Surrogate-model predictions

estimated hybrid DFT (HSE06) predicts that a defect pair of substitutional N on the O site and substitutional Sn on the Al site in alpha-Al2O3 has an E_bind (energy released on pairing) for neutral defects of 4.26 eV.
estimated hybrid DFT (HSE06) predicts that a defect pair of substitutional In on the Hf site and a Fe interstitial in monoclinic HfO2 has an E_bind (energy released on pairing) for In_Hf[-1] + Fe_i[+4] -> (In_Hf-Fe_i)[+3] of 1.42 eV.
surrogate hybrid DFT (HSE06) predicts that Al on Si's site next to Pd on Si's site in diamond cubic Si (Fd-3m) has an E_bind (energy released on pairing) for p-type limit, E_F = E_v of 1.25 eV.
ML-hybrid DFT (HSE06) gives a defect pair of substitutional O on the C site and a Be interstitial in 4H-SiC (P6_3mc) an E_bind (energy released on pairing) for neutral defects of 1.34 eV.